Formula	Space group	Functional	Result
Fe2MoO6	Pm	ML-hybrid DFT (HSE06)	electronic dielectric constant 4.87
triclinic ordered RbInMo0.5W1.5O8	P-1, No. 2	ML-DFT (r2SCAN)	electronic dielectric constant 3.42
triclinic C16H22STi	P-1, No. 2	ML-DFT (r2SCAN)	electronic dielectric permittivity εel (r2SCAN meta-GGA) 3.13
TaNbIn2O6	R3	ML-r2SCAN+U and HSE06	electronic dielectric constant 5.75
orthorhombic sodium octahydrotriborate (NaB3H8)	Immm, No. 71	ML-DFT (r2SCAN)	electronic dielectric constant 2.48
Mg3Ta4O12F2	R-3m	ML-r2SCAN and HSE06	electronic dielectric constant 3.77
K2TlVO4	Pmmn	ML-r2SCAN and HSE06	electronic dielectric constant 3.30
monoclinic InNi2SbZr2	Pm, No. 6	ML-HSEsol	electronic dielectric constant 19.2
Ca4TeSe3	Cmmm	ML-r2SCAN and r2SCAN+rVV10	electronic dielectric constant 5.30
Sn6BiAs3Se12	P-1	ML-DFT (r2SCAN)	electronic dielectric constant 14.8
hexagonal GaSe3W	P63/mmc, No. 194	ML-HSE06+D3	electronic dielectric constant 9.8
triclinic Ga4O9Sr3	P-1, No. 2	ML-PBE0	electronic dielectric constant 2.95
hexagonal Ir2Mg4N13Sc	P63/mmc, No. 194	ML-hybrid DFT (HSE06)	electronic dielectric constant 6.58
Co2Pt3O8	R-3m	ML-hybrid DFT (HSE06)	electronic dielectric constant 5.90
tetragonal copper nitrate (Cu(NO3)2)	I41/a, No. 88	ML-hybrid DFT (HSE06)	electronic dielectric constant 2.64
InGa2AlO6	Pna21	ML-DFT (r2SCAN)	electronic dielectric constant 3.69
monoclinic BaBiNbO6	Pm, No. 6	ML-DFT (r2SCAN)	electronic dielectric permittivity εel (r2SCAN meta-GGA) 4.51
monoclinic AuBaCuO4	C2/m, No. 12	ML-hybrid DFT (HSE06)	electronic dielectric constant 4.71
orthorhombic La2MgO4	Cmce, No. 64	ML-hybrid DFT (HSE06)	electronic dielectric constant 4.13
rhombohedral CaHf4Hg3O12	R3, No. 146	ML-r2SCANh	electronic dielectric constant 4.84
orthorhombic Ge2LiN3	Cmc21, No. 36	ML-DFT (r2SCAN)	electronic dielectric permittivity εel (r2SCAN meta-GGA) 4.73
cubic In2O7Pd2	Fd-3m, No. 227	ML-DFT (r2SCAN)	electronic dielectric constant 8.01
Na2SrZnAs2	Pmc21	ML-r2SCANh	electronic dielectric constant 8.4
triclinic InNdO6TlY	P-1, No. 2	ML-DFT (r2SCAN)	electronic dielectric permittivity εel (r2SCAN meta-GGA) 4.75
rhombohedral K4O8PdTa	R-3, No. 148	ML-r2SCAN and HSE06	electronic dielectric constant 4.41
Mn2NbV2Fe3O13	P1	ML-r2SCAN+U and HSE06	electronic dielectric constant 5.41
Mo2P2O11	Cm	ML-hybrid DFT (HSE06)	electronic dielectric constant 3.39
Mg5Te4Se	P3m1	ML-hybrid DFT (HSE06)	electronic dielectric constant 4.79
monoclinic yttrium tantalate (YTaO4)	P2/c, No. 13	ML-hybrid DFT (HSE06)	electronic dielectric constant 4.07
monoclinic O24Rb12SnZn17	C2, No. 5	ML-DFT (r2SCAN)	electronic dielectric permittivity εel (r2SCAN meta-GGA) 3.57
monoclinic Cs2FeF5·H2O	C2/c, No. 15	ML-hybrid DFT (HSE06)	electronic dielectric constant 2.24
hexagonal BaInLa3S7	P63, No. 173	ML-r2SCAN and HSE06	electronic dielectric constant 5.77